Wherever a method is named below, the value is a machine-learned estimate of what it would give, not a calculation or measurement. Some random noise has been added.

The value we adopt for the surrogate r2SCAN work of separation after relaxation of W-ended WC(0001) (tungsten carbide structure) covered first with 1.00 ML of Mg and then with Sn(100) (remark: not checked against measurements) is about 1.4 J/m².
The surrogate HSE06 data give the neutral-pair binding energy (positive when the pair is more stable than its separate neutral parts) for interstitial Fe directly beside a single Ti interstitial in germanium as 1.9 eV.
Here the neutral-pair binding energy (positive when the pair is more stable than its separate neutral parts) for the nearest-neighbour configuration of one Ag atom adsorbed on the sheet and the Ru-on-W substitution in monolayer WSe2 is given by surrogate HSE06 as 1.5 eV.
Property: interstitial-to-cluster binding energy; system: the P4V complex in Si (Fd-3m) with Co at an interstitial site attached (remark: all defects neutral); surrogate HSE06 value: 3.0 eV.
The table lists the surrogate r2SCAN film-substrate work of separation (including relaxation, with the impurity remaining on the surface where it is more stable) for Sn(100) on TaC(001) (rock salt structure) with Si at 1.08 monolayer coverage where the two meet (remark: not checked against measurements) as 0.6 J/m2.
The entry for Zn at an interstitial site held at a complex of one vacancy and four P on adjoining lattice sites in germanium records the surrogate HSE06 interstitial detachment energy (cost of moving the added interstitial far from the cluster, all species neutral) as 4.1 eV.
Turning to the Si_Hf substitutional defect next to substitutional Pd on the Hf site in HfZrO4, the surrogate HSE06 neutral-pair binding energy (positive when the pair is more stable than its separate neutral parts) amounts to about 1.61 eV.
The surrogate HSE06 prediction for the pair dissociation energy (energy needed to split the neutral pair into isolated neutral defects) of a complex of Au on a host lattice site and In occupying one Si site at nearest-neighbour separation in Si (Fd-3m) is 1.23 eV.
Evaluating the binding energy (energy released when two neutral defects form a neutral pair) for the first-neighbour pair formed by Na occupying one Sc site and C on the Sc sublattice in bixbyite Sc2O3 with surrogate HSE06 gives about 4.8 eV.
This section concerns an overlayer of Mg(0001) on Ti-ended 211 MAX-type Ti2GaC(0001) with 1.2e15 atoms/cm² of Mn at the buried interface (remark: this method has passed no lab check, and failed one on pairs that react), whose work of separation in surrogate r2SCAN+rVV10 is 2.9 J/m2.
The surrogate HSE06 number for the complex binding energy (sum of the two neutral formation energies minus that of the neutral pair) of the Pt adatom paired with an added Mo atom on top of the layer at nearest-neighbour distance in monolayer MoTe2 is 1.05 eV.
Q: What is the surrogate HSE06 pair binding strength (energy by which the neutral pair lies below its separate neutral constituents) for the Ag-on-Ge substitution immediately neighbouring Ta occupying one Si site in SiGe, ordered as zinc blende (the real alloy is random)? A: about 1.70 eV.
The surrogate HSE06 functional places the defect-defect binding energy for an extra Mn atom between lattice sites and S at a site normally held by P in adjacent positions in the InP lattice (remark: all defects neutral) at 0.5 eV.
Using surrogate HSE06, we find that the pair binding energy for an extra Cl atom between lattice sites adjacent to an interstitial Sc atom in zinc-blende BAs (remark: all defects neutral) is 1.6 eV.
Result for bulk 2H-MoS2 with the C_i defect sitting right next to Ta at a site normally held by Mo (remark: all defects neutral), surrogate HSE06 level, pair binding energy: 0.52 eV.
If surrogate r2SCAN is used for one C atom in place of a host Si atom at the Si(110) face beneath a layer of YIn3 (remark: an idealized interface), the resulting dopant segregation energy (best interface site relative to the semiconductor interior, negative if the interface is preferred) is -0.6 eV.
